Rough figures, taken from calculations and perturbed at random.

The approximate r2SCAN vacancy–solute binding energy (positive values indicate attraction) for vacancy-mediated In diffusion on the Ir sublattice in iridium is about 0.32 eV.
Applied to vacancy-mediated Ru diffusion on the Pt sublattice in platinum (remark: The final single points moved r2SCAN's barrier by -0.27 eV, so it depends on the k-points, or on which electronic state a run finds), approximate r2SCAN gives the vacancy–solute binding energy (positive values indicate attraction) as 0.1 eV.
We report the approximate r2SCAN vacancy–solute binding energy (positive values indicate attraction) for vacancy-mediated Mn diffusion on the Cu sublattice in copper as 0.06 eV.
For the vacancy–solute binding energy (positive values indicate attraction) of In migration by the vacancy mechanism in Rh (Fm-3m, fcc, on Rh's site, paired with a vacancy of Rh), approximate r2SCAN yields about 0.27 eV.
For vacancy-mediated Ta diffusion on the Cu sublattice in copper, the approximate r2SCAN vacancy–solute binding energy (positive values indicate attraction) is -0.06 eV.
This section concerns Cu migration by the vacancy mechanism in Rh (Fm-3m, fcc, on Rh's site, paired with a vacancy of Rh), whose vacancy–solute binding energy (positive values indicate attraction) in approximate r2SCAN is -0.06 eV.
The vacancy–solute binding energy (positive values indicate attraction) obtained with approximate r2SCAN for vacancy-mediated Cr diffusion on the Ti sublattice in hcp titanium is 0.0 eV.
For the vacancy–solute binding energy (positive values indicate attraction) of vacancy-mediated Ta diffusion on the Rh sublattice in rhodium, approximate r2SCAN yields about 0.01 eV.
